Output of a DFT surrogate (not first-principles results)

Within ML-r2SCAN, the (211) surface of Sc2InGe3 in Pnma is found to have an E_vac − E_F of 4.12 eV.
Within ML-r2SCAN, largely disordered AgRe on top of HfO2, with 4.5 interfacial O atoms per nm² (remark: a learned potential made the glass) is found to have a work per unit area to separate the interface without relaxation of 2.27 J m-2.
amorphous Si69Na22Co9 oxide was studied in ML-r2SCAN (remark: a learned potential made the glass), where its DC dielectric constant equals 5.30.
WP2N4 in Cm was studied in ML-r2SCAN, where its ε_∞ (r2SCAN) equals 8.1.